Learned estimates of DFT results for known or invented materials (not calculations).

| crystal | space group | system | theory | remark | result |
|---|---|---|---|---|---|
| orthorhombic Cs2S3(010)/cubic ZnAl2S4(100) interface | - | - | ML-r²SCAN+rVV10 with HSE06 band edges | - | ΔEv (film relative to the substrate) 2.1 eV |
| amorphous ZrO2–Al2O3–HfO2–BaO (46.3 mol% ZrO2, 22 mol% Al2O3, 28 mol% HfO2, 3.7 mol% BaO) | - | - | ML-r2SCAN | a learned potential made the glass | ε(0) 17 |
| Sm2CaSnO6 | P2_1/c | calculated at 300 K | ML-r²SCAN+U | - | isotopically pure κph 3.2 W/(m·K) |
| tetragonal HgI2(001)/orthorhombic Ag3PSe4(010) interface | - | - | ML-r²SCAN+rVV10 with HSE06 band edges | - | ΔEv (film relative to the substrate) -0.7 eV |
| amorphous Si10N38O5H47 (at.%, 2.336 g/cc) | - | - | ML-r2SCAN | a learned potential made the glass | ε(0) 5.5 |
| Ge2S | P6_3/mmc | - | ML-r²SCAN+rVV10 | - | formation energy from the elements 0.0 eV/atom |
| ZnSnP4O12 | P-1 | - | ML-r2SCAN | - | electron band mass 1.8 m_0 |
| HfZrPt2Sn2 | P-43n | - | ML-r2SCAN | - | formation energy from the elements -1.1 eV/atom |